{"formula": "rhombohedral SrZn(CO3)2", "sg": "R-3, no. 148", "xc": "ML-r2SCAN+rVV10", "rigidity modulus [GPa]": 33}
{"formula": "Zn0.9375Mg0.0625S0.25Se0.625Te0.125/MgSe heterojunction, strained to Zn0.125Mg0.875Se (110)", "xc": "ML-HSE06 + SOC", "remark": "this method failed a lab check", "valence band lineup (Zn0.9375Mg0.0625S0.25Se0.625Te0.125 measured from MgSe) [eV]": 1.1}
{"formula": "Hf3Cu6Ga5", "sg": "Immm", "xc": "ML-r2SCAN meta-GGA", "predicted electronic band gap [eV]": 0.0}
{"formula": "TiN(001)/LaAlO3(10−10) stack", "xc": "ML-r2SCAN+rVV10", "remark": "this method failed a lab check", "ideal work of separation [J/m²]": 1.0}